ML estimates for real and hypothetical materials (not simulated directly)

At the ML-r2SCAN, quasi-harmonic to first order level, Y5Pt2O12 [No. 12] shows a mean linear thermal expansion at 300 K by r2SCAN of 7 10⁻⁶/K.